{"formula": "MgCdAlSn2N5", "sg": "P21", "xc": "ML-DFT (r2SCAN)", "ε_∞ (r2SCAN)": 6.1}
{"formula": "amorphous Fe32Co37P20Si11", "xc": "ML-DFT (r2SCAN)", "remark": "a learned potential made the glass", "per-atom formation energy [eV per atom]": -0.2}
{"formula": "Cr2GaKO8", "sg": "C2/m", "case": "gallium monovacancy (V_Ga)", "xc": "ML-hybrid DFT (HSE06)", "remark": "further charges may be stable", "(+/0) thermodynamic transition level above the valence band edge [eV]": 1.3}
{"formula": "K2PbSi", "sg": "I-4c2", "xc": "ML-DFT (r2SCAN)", "G [GPa]": 9}
{"formula": "Pnma Ni2Si(101) on Cmc21 BaMgF4(010)", "xc": "ML-r2SCAN+rVV10 with HSE06 band edges", "remark": "this method failed a lab check", "electron injection barrier [eV]": 3.2}
{"formula": "Sc3Bi4SbO14", "sg": "C2", "xc": "ML-DFT (r2SCAN)", "estimated band gap [eV]": 1.8}
{"formula": "HfMo2C2", "sg": "R-3m", "xc": "ML-DFT (r2SCAN)", "resistivity ρ at 300 K [μΩ·cm]": 25}
{"formula": "RhBi2SnNbBa3O12", "sg": "Pc", "case": "temperature: 300", "xc": "ML-DFT (r2SCAN)", "average LTC at 300 K excluding isotope scattering, from r2SCAN Boltzmann transport calculations [W/(m K)]": 1.6}